Estimated by a model fitted to DFT

ZrO2 [P42/nmc], vacancy-mediated B diffusion, tetragonal, on Zr's site, paired with a vacancy of Zr, charge -5
functional: ML-estimated r2SCAN
kinetic barrier to long-range diffusion: 2.28 eV

Y2O3 [Ia-3], vacancy-mediated Li diffusion, bixbyite, on Y's site, paired with a vacancy of Y, charge -5
functional: ML-estimated r2SCAN
migration energy: 1.89 eV